Learned estimates of DFT results (not first-principles results):

Formula & Functional & Remark & V$_t$ shift [V] \\
\hline
amorphous SiO$_2$/HfO$_2$ stack with an oxide layer whose cations are 75% tin and 25% thulium & ML-DFT-r2SCAN & a learned potential made the glass; this method failed a lab check; the HfO2 is largely crystalline & -0.065 \\
amorphous SiO$_2$/HfO$_2$ stack with an oxide layer whose cations are 75% lutetium and 25% strontium & ML-DFT-r2SCAN & a learned potential made the glass; this method failed a lab check; the HfO2 is largely crystalline & -0.497 \\